Estimates, from a fitted model

For each compound: ML-estimated lattice constant a [Angstrom]; ML-estimated hardness [GPa]
cubic Ca3In2Pd3O12 (Ia-3d, #230) | 11.0 10.5
tetragonal K3CrO2F5 (I41/a, #88) | 7.4 1.42
tetragonal AgRe0.92Ta0.08O4 (I41/a, #88) | 5.62 2.10
rhombohedral AgYO2 (R-3m, #166) | 3.46 4.73
hexagonal CaAgAs0.75P0.25 (P-62m, #189) | 7.7 2.91
cubic Mn10Mg5Si16 (F-43m, #216) | 7.4 10.2
trigonal Sr3Ta2Zn0.11Hg0.89O9 (P-3m1, #164) | 5.25 7.1